compound, space group, theory, result
rhombohedral Ca2 Pd6 Si1, #166, ML-r²SCAN, estimated bandgap energy 0.0 eV
monoclinic Bi1 K1 O12 P4, #4, ML-r2SCAN+U and HSE06, ε_s 9
monoclinic Ba1 Cr3 Li2 O11, #12, ML-r²SCAN, E_f -2.2 eV atom⁻¹
orthorhombic Ca3 Ga2 Ni1, #62, ML-r²SCAN, bulk elastic modulus 39 GPa